# Predictions of a model fitted to DFT for known or invented materials

Formula, Symmetry, Case, Theory, Defect formation energy [eV]
ScW2N4, Pnnm, "neutral N vacancy, N-rich", ML-r²SCAN, 1.91
Ca3In2Te6, Pmc2_1, "V_Te (q = 0), Te-rich", ML-r²SCAN, 1.44